{"compound": "Y2O3 (110) (bixbyite structure)/AgMg (110) interface", "method": "ML-r2SCAN+rVV10 with HSE06 band edges", "Schottky barrier Φ_n [eV]": 1.8}
{"compound": "V12NiAl3", "space_group": "Pmmm", "method": "ML-r2SCAN", "ΔH_f [eV atom⁻¹]": -0.2}
{"compound": "Fm-3m ZrN (100)/I-43d Sc4C3 (100)", "method": "ML-r2SCAN+rVV10 with HSE06 band edges", "remark": "this method failed a lab check", "Schottky barrier Φ_n [eV]": 0.5}
{"compound": "LaCrTaO6", "space_group": "P4mm", "method": "ML-r2SCAN+U+rVV10", "ΔH_f [eV atom⁻¹]": -3.0}